Parameter used for Na2Co12As7 (P-6, no. 174) — ML-estimated lattice constant a: 9.1 ångströms
Re: ML-estimated lattice constant a of NaSi0.8Ga0.2 (P2_13, no. 198)
It's 10.58 angstroms.
Inset: Ta5S3 (P6_3/mcm, no. 193); ML-estimated formation enthalpy per atom = -0.74 eV/atom.
Typical value at room temperature, ML-estimated thermal conductivity of K3Mg3InSbAs3: 1.81 W/(m K)